formula	symmetry	theory	formation energy from the elements [eV atom⁻¹]
Bi2Al10SiAs2Sn13	P1	ML-r2SCAN+rVV10	-0.03